Estimated by a model fitted to DFT

Within ML-predicted HSE06, the N_O substitutional defect directly beside Na at an interstitial site in monoclinic HfO2 is found to have a defect-pair binding energy for N_O(+2) + Na_i(+1) → N_O–Na_i(+3) of -0.39 eV. The 1NN complex of the V_Si defect with Ge on the Si sublattice in silicon was studied in ML-HSE06, where its fixed-charge binding energy for Ge_Si(0) + v_Si(+1) → Ge_Si–v_Si(+1) equals 0.5 eV. Within ML-estimated HSE06, Y at a site normally held by Ga and Y on the Ga sublattice side by side in wurtzite GaN is found to have a binding energy of the neutral pair of -0.11 eV. Within ML-HSE06, an O interstitial beside a Mn interstitial in 4H-SiC is found to have a neutral binding energy of 1.44 eV.